These calculated values have been blurred a little, so none is exact

With approximate HSE06 hybrid DFT, we obtain for P on Si's site next to P on Si's site in 3C-SiC (F-43m) a binding energy (positive if they attract) (between neutral defects) of -0.43 eV.